# Machine-learning estimates for real and hypothetical materials (not simulated directly)

crystal & method & remark & electron barrier [eV] \\
\hline
Zn (10-10)/1L-Bi2Te3 junction & ML-r2SCAN+rVV10 with HSE06 band edges & this method failed a lab check & -0.64 \\
NbS2/1L-phosphorene junction & ML-r2SCAN+rVV10 with HSE06 band edges & this method failed a lab check & 1.34 \\
VS2/1L-α-In2Se3 (octahedral In down) junction & ML-r2SCAN+rVV10 with HSE06 band edges & this method failed a lab check & 0.24 \\
TiC (100)/1L-WSSe (Se side down) junction & ML-r2SCAN+rVV10 with HSE06 band edges & this method failed a lab check & 1.20 \\
Pt3Sn (111)/1L-PdS2 junction & ML-r2SCAN+rVV10 with HSE06 band edges & this method failed a lab check & 0.66 \\
NiSi2 (110)/1L-ZrNCl junction & ML-r2SCAN+rVV10 with HSE06 band edges & this method failed a lab check & 0.27 \\
monolayer PtS2 on PdBi2 & ML-r2SCAN+rVV10 with HSE06 band edges & this method failed a lab check & 0.61 \\
Cu (110)/1L-SnSe2 junction & ML-r2SCAN+rVV10 with HSE06 band edges & this method failed a lab check & 0.22 \\
Rh (111)/1L-TiS3 junction & ML-r2SCAN+rVV10 with HSE06 band edges & this method failed a lab check & 0.21 \\
monolayer BiOI on TaSe2 & ML-r2SCAN+rVV10 with HSE06 band edges & this method failed a lab check & 0.76 \\
As (01-12)/1L-α-In2Se3 (octahedral In down) junction & ML-r2SCAN+rVV10 with HSE06 band edges & this method failed a lab check & -0.33 \\
Ti3C2Cl2/1L-ZrNCl junction & ML-r2SCAN+rVV10 with HSE06 band edges & this method failed a lab check & 0.25 \\
As (0001)/1L-Bi2Se3 junction & ML-r2SCAN+rVV10 with HSE06 band edges & this method failed a lab check & -0.67 \\
monolayer Sb2Te3 on Td-WTe2 & ML-r2SCAN+rVV10 with HSE06 band edges & this method failed a lab check & 0.29 \\
ZrC (100)/1L-Bi2Te3 junction & ML-r2SCAN+rVV10 with HSE06 band edges & this method failed a lab check & -0.75 \\
VN (100)/1L-SnS junction & ML-r2SCAN+rVV10 with HSE06 band edges & this method failed a lab check & 0.60 \\
Tl (10-10)/1L-ZrS2 junction & ML-r2SCAN+rVV10 with HSE06 band edges & this method failed a lab check & 0.28 \\
As (0001)/1L-GaSe junction & ML-r2SCAN+rVV10 with HSE06 band edges & this method failed a lab check & 0.97 \\
graphite/1L-TiS3 junction & ML-r2SCAN+rVV10 with HSE06 band edges & this method failed a lab check & 0.30 \\
Sb (01-12)/1L-MoSSe (Se side down) junction & ML-r2SCAN+rVV10 with HSE06 band edges & this method failed a lab check & 0.71 \\
TiN (110)/1L-GaS junction & ML-r2SCAN+rVV10 with HSE06 band edges & this method failed a lab check & 0.87 \\
RhTe2/1L-PdSe2 junction & ML-r2SCAN+rVV10 with HSE06 band edges & this method failed a lab check & 1.22 \\
Td-MoTe2/1L-TiS3 junction & ML-r2SCAN+rVV10 with HSE06 band edges & this method failed a lab check & 0.35 \\
Cu3Au (111)/1L-h-BN junction & ML-r2SCAN+rVV10 with HSE06 band edges & this method failed a lab check & 3.27 \\
Pt3Sn (111)/1L-ZrSe3 junction & ML-r2SCAN+rVV10 with HSE06 band edges & this method failed a lab check & 0.29 \\
NbN (100)/1L-arsenene junction & ML-r2SCAN+rVV10 with HSE06 band edges & this method failed a lab check & 0.34 \\
Pd (111)/1L-PtSe2 junction & ML-r2SCAN+rVV10 with HSE06 band edges & this method failed a lab check & 1.15 \\
monolayer BiOBr on Pt3Sn(111) & ML-r2SCAN+rVV10 with HSE06 band edges & this method failed a lab check & 0.09 \\
Ag (111)/1L-WSSe (Se side down) junction & ML-r2SCAN+rVV10 with HSE06 band edges & this method failed a lab check & 0.70 \\
In (001)/1L-PbI2 junction & ML-r2SCAN+rVV10 with HSE06 band edges & this method failed a lab check & -0.20 \\
monolayer SnS2 on Sb(0001) & ML-r2SCAN+rVV10 with HSE06 band edges & this method failed a lab check & 0.21 \\
Co (0001)/1L-PdSe2 junction & ML-r2SCAN+rVV10 with HSE06 band edges & this method failed a lab check & 1.05 \\